ML estimates for possibly hypothetical materials

- glassy silicon aluminum calcium oxynitride (Al/(Si+Al+Ca) = 0.33, Ca/(Si+Al+Ca) = 0.09, N/(N+O) = 0.4): ML-r2SCAN with HSE06's shift (remark: a learned potential made the glass; this method failed a lab check) predicted optical gap E_opt from Tauc extrapolation 5.3 eV
- amorphous SiO2/HfO2 with an oxide layer of Cs, at 3.6×10¹⁴ cations/cm²: ML-r2SCAN meta-GGA (remark: a learned potential made the glass; this method failed a lab check; the HfO2 is largely crystalline) ΔVT -2.19 V
- La6Ni3Pd3Sb16Se in P-43n, #218: ML-r2SCAN meta-GGA predicted electronic band gap 0.0 eV
- In0.25Ga0.75As/Al0.125Ga0.875As on AlP0.8125Sb0.1875(001): ML-HSE06+SOC (remark: this method failed a lab check) conduction band step from In0.25Ga0.75As to Al0.125Ga0.875As 0.3 eV